# Learned estimates of DFT results for materials that may not exist (not first-principles results)

When amorphous Ge-Se-As-Te (34 at.% Se, 23 at.% As and 6 at.% Te, balance Ge) is calculated with ML-r2SCAN meta-GGA (remark: a learned potential made the glass), the total dielectric constant (electronic + ionic) is 17.2.

When amorphous Ga30S46Ge24 is calculated with ML-r2SCAN meta-GGA (remark: a learned potential made the glass), the total dielectric constant (electronic + ionic) is 14.6.

We ran ML-r2SCAN meta-GGA on amorphous silicon tungsten germanium titanium oxide (Si0.43W0.31Ge0.22Ti0.04O2.31) (remark: a learned potential made the glass) and found that its total dielectric constant (electronic + ionic) is 5.97.

We ran ML-r2SCAN meta-GGA on amorphous titanium silicon lanthanum oxide (Ti0.48Si0.32La0.2O1.9) (remark: a learned potential made the glass) and found that its total dielectric constant (electronic + ionic) is 16.7.